compound; space group; theory; predicted energy gap [eV]
BaCo2Zn9; I41/amd; ML-r²SCAN; 0.00
SrTi2SnO7; P3; ML-r²SCAN; 3.33